Estimates, from a fitted model

Each compound, then its ML-estimated static dielectric constant
Br6 Cl1 Na1 Pr2 = 10.3
Er3 La3 Rb2 S13 Zn3 = 15.0
K1 O5 V2 = 9.3
Mn2Bi2O7 = 40.8
Nd1 S4 Ta1 = 22.3
CaGdPO = 19.9
Fm-3m Ba0.5Ca1.5NbInLa0.036O6.05 = 30.4
Cl7 Cs3 W1 = 5.9
Mg3 O16 Ru6 Sr2 Te1 = 16.3
H9 O11 Sm1 V2 = 7.5
I4/m Ba2TbTa0.05Nb0.95Ce0.018O6.036 = 39.7
Na2Cd2W3O12 = 9.5
Ca1 Nd2 O6 Ti1 = 28.4
H6 In2 O12 Se3 = 7.8
Ba2AlNb0.8Ta0.2La0.036S6.054 = 21.9
Na2Mo2O7 = 8.6